# ML estimates for real and hypothetical materials

When largely disordered Be3W on amorphous HfSiO4 with 2 O/nm² between them is calculated with ML-r2SCAN (remark: a learned potential made the glass; this method failed a lab check), the effective work function (EWF) is 4.1 eV.